# Learned estimates of DFT results for materials that may not exist (not simulated directly)

When Ti₃Zr₆Y₁₀Sm₅ in #65 is calculated with ML-r²SCAN, the 633 nm reflectance is 58.4 %. We ran ML-r²SCAN on In₂TaTi₅ in #47 and found that its 633 nm reflectance is 57.2 %. We ran ML-r²SCAN on AuMn₄Ca in #216 and found that its 633 nm reflectance is 54.7 %. When Sn₂Ti₄Mg₃ in #186 is calculated with ML-r²SCAN, the 633 nm reflectance is 54.1 %. When Ni₃CuGa₃₅Zn₇Sc₇ in #99 is calculated with ML-r²SCAN, the 633 nm reflectance is 66.8 %. When Ag₃Rb₄Br₁₀ in #139 is calculated with ML-r2SCAN+rVV10, the 633 nm reflectance is 17.2 %. We ran ML-r²SCAN on NbPtAl in Cmcm and found that its 633 nm reflectance is 57.4 %. We ran ML-r2SCAN+rVV10 on Nd₈Sr₃As₃Se₄N₂ in #8 and found that its 633 nm reflectance is 19.4 %. We ran ML-r²SCAN on Pd2Sb3In in P4/mmm and found that its 633 nm reflectance is 68.3 %. We ran ML-r2SCAN+rVV10 on TaIn₂Se₃ in #12 and found that its 633 nm reflectance is 43.9 %. When Cu₂Ge₂Sb in #3 is calculated with ML-r²SCAN, the 633 nm reflectance is 69.0 %. We ran ML-r²SCAN on Rh₂Mn₂Ag in #2 and found that its 633 nm reflectance is 59.9 %. When TiIn₃Ir₂Ca₂ in #8 is calculated with ML-r²SCAN, the 633 nm reflectance is 51.8 %. We ran ML-r²SCAN on In₉Ir₂Ba in #191 and found that its 633 nm reflectance is 63.0 %. When Cu₁₃Ba in #226 is calculated with ML-r²SCAN, the 633 nm reflectance is 65.7 %. We ran ML-r²SCAN on Mo₂AgNi₄Cu in #6 and found that its 633 nm reflectance is 62.6 %. We ran ML-r²SCAN on Ce2In3 in Fdd2 and found that its 633 nm reflectance is 55.8 %. When Cu3IrGe2 in Pmc21 is calculated with ML-r²SCAN, the 633 nm reflectance is 56.5 %. When Ni3Au4Pt2 in C2/m is calculated with ML-r²SCAN, the 633 nm reflectance is 66.2 %. We ran ML-r²SCAN on La2CuAu in Amm2 and found that its 633 nm reflectance is 64.3 %. We ran ML-r2SCAN+rVV10 on Zn₂Pt₂Ba₃As₄ in #164 and found that its 633 nm reflectance is 36.3 %. We ran ML-r²SCAN on RhTa₂N in #166 and found that its 633 nm reflectance is 59.5 %. When Co₃CrTi₄ in #123 is calculated with ML-r²SCAN, the 633 nm reflectance is 49.6 %. We ran ML-r²SCAN on Ir₂Ag₃MnTa₂Hf in #1 and found that its 633 nm reflectance is 53.1 %. We ran ML-r²SCAN on Sr2NiSi3 in Pmm2 and found that its 633 nm reflectance is 36.5 %. When Ag₃ZnNb₃TaPr₈ in #123 is calculated with ML-r²SCAN, the 633 nm reflectance is 61.4 %. We ran ML-r²SCAN on Nb₂Ta₃B₆ in #38 and found that its 633 nm reflectance is 54.4 %. When Cr₃Y₅ in #140 is calculated with ML-r²SCAN, the 633 nm reflectance is 52.6 %. When Sr5AuIn6 in Immm is calculated with ML-r²SCAN, the 633 nm reflectance is 62.2 %. We ran ML-r²SCAN on Pt₄Co₉In₆TaMg₃ in #123 and found that its 633 nm reflectance is 56.1 %. When La2Rh3CuSb4 in P-4m2 is calculated with ML-r²SCAN, the 633 nm reflectance is 42.5 %. When Co5Ni6Ir in Immm is calculated with ML-r²SCAN, the 633 nm reflectance is 67.3 %.